Estimates for ideal, clean interfaces

Q: What does surrogate r²SCAN+rVV10 give for Mo$_3$Ga(110)/Pt$_2$Te$_3$(0001)?
A: The work of separation is 2.39 J/m².

Task: estimate the surrogate r²SCAN+rVV10 result for Mo$_3$Te$_4$(10$\bar{1}$1)/Bi$_{12}$GeO$_{20}$(100) (remark: this method failed a lab check: work of separation).
Answer: work of separation 0.5 J/m²

Task: estimate the surrogate r²SCAN+rVV10 result for MoC(10$\bar{1}$0)/Ti$_3$B$_4$(001).
Answer: work of separation 4.87 J/m²

Q: What does surrogate r²SCAN+rVV10 give for PdCu$_3$(100)/MgBr$_2$(0001) (remark: this method failed a lab check: work of separation)?
A: The work of separation is 0.35 J/m².

Task: estimate the surrogate r²SCAN+rVV10 result for Re(0001)/WSi$_2$(001).
Answer: work of separation 4.47 J/m²

Q: What does surrogate r²SCAN+rVV10 give for AgScO$_2$(01$\bar{1}$2)/ZnSnO$_3$(11$\bar{2}$0)?
A: The work of separation is 1.2 J/m².

Q: What does surrogate r²SCAN+rVV10 give for C2/m CuAl(001) on P-4m2 InGaAs2(001) [zincblende (100)] (remark: this method failed a lab check: work of separation)?
A: The work of separation is 1.77 J/m².

Q: What does surrogate r²SCAN+rVV10 give for Nb(100)/SiO$_2$(101) [I$\bar{4}$2d] (remark: this method failed a lab check: work of separation)?
A: The work of separation is 2.65 J/m².

Task: estimate the surrogate r²SCAN+rVV10 result for K$_2$MgH$_4$(001)/CaF$_2$(111).
Answer: work of separation 0.24 J/m²

Task: estimate the surrogate r²SCAN+rVV10 result for Nb$_2$O$_5$(111) (B-type pentoxide structure) covered by Ir(001) (remark: this method failed a lab check: a work of adhesion's change between two substrates).
Answer: work of separation 1.47 J/m²

Q: What does surrogate r²SCAN+rVV10 give for Si-terminated Mo$_3$Si(110) (A15 structure) covered by CoAl(110) (remark: this method has passed no lab check, and failed one on pairs that react)?
A: The work of separation is 3.75 J/m².

Q: What does surrogate r²SCAN+rVV10 give for Ba$_3$SnO(100)/Mo(100)?
A: The work of separation is 2.11 J/m².